{"formula": "interface of In₀.₂₅Al₀.₁₈₇₅Ga₀.₅₆₂₅P with In₀.₅Al₀.₅P (substrate: In₀.₃₇₅Al₀.₆₂₅As(001))", "xc": "ML-HSE06 + spin-orbit coupling", "remark": "this method failed a lab check", "conduction band offset Ec(In₀.₅Al₀.₅P) − Ec(In₀.₂₅Al₀.₁₈₇₅Ga₀.₅₆₂₅P) [eV]": 0.02}
{"formula": "V(110) coating on BaO-ended BaZrO₃(001) (cubic perovskite structure)", "xc": "ML-r²SCAN+rVV10 with HSE06 band edges", "Schottky barrier height for electrons [eV]": 0.52}